Estimates, from a fitted model

For each compound: ML-estimated T_m [K]; ML-estimated Debye temperature [K]; ML-estimated linear thermal expansion coefficient [10⁻⁶/K]; ML-estimated average atomic volume [Å³]
Cs0.31Rb1.69: 320, 52, 63.5, 93.6
Cu0.3Ag0.7I: 720, 120, 15.4, 32.2
Au7Al2: 1000, 150, 17.4, 16.32
LaB: 1700, 300, 7.4, 20.8
CuCoAs: 1200, 300, 15.0, 12.90
HfSi2Pb: 1400, 240, 10.5, 19.59
Mn0.9Pb0.1Se: 1400, 220, 11.2, 22.5
Y0.99Eu0.01OCl: 1800, 370, 15.4, 16.64
Ba3As2: 1600, 180, 17.0, 36.7
Ti0.9Nb0.1O0.0018: 1600, 320, 9.9, 17.54
K0.33Cs0.67Cl: 890, 170, 42.9, 35.6
Ni3Ge13: 750, 340, 15.3, 16.72
Sr2Ga3Br13: 600, 140, 25.2, 32.7
hexagonal WBe2 [P63/mmc, no. 194]: 2400, 590, 7.6, 10.34
CuAsS2: 770, 300, 11.6, 19.07
Co3N: 1300, 430, 12.5, 9.86
Ba2As1.49Sb0.51S5: 1100, 220, 17.1, 27.4
SeMn2O4: 1300, 360, 13.0, 13.63
Ni4C: 1400, 390, 10.7, 9.87
PbRbF3: 890, 200, 20.2, 20.8
F2: 78, 160, 44.1, 15.15
Re3Sm4Rb3O18: 1500, 310, 12.0, 15.39
YP2O2: 1600, 400, 11.5, 15.96
Hg6YNaTe6O23: 1100, 280, 12.4, 14.23
H7N5: 260, 330, 35.2, 8.34
BiCd2AsO6: 1200, 290, 9.2, 14.24
HfS1.8O0.2: 1700, 240, 10.1, 21.3
Al2Pr3K6Sb3P4: 1300, 230, 18.7, 30.7
Ti2MnSe6: 1300, 220, 16.3, 21.7
Te3Ge: 710, 160, 19.5, 30.7
Er2BN3: 2100, 390, 6.8, 12.57
AlAu5: 1100, 150, 17.1, 16.50